ML estimates for possibly hypothetical materials (not first-principles results).

ML-DFT (r2SCAN) run on Pb₃Mn₄ (space group #139) finished: estimated band gap with spin-orbit coupling = 0.00 eV
ML-hybrid DFT (HSE06) run on Na4Hf3SiRu4O20 (space group C2/c) finished: estimated band gap with spin-orbit coupling = 1.93 eV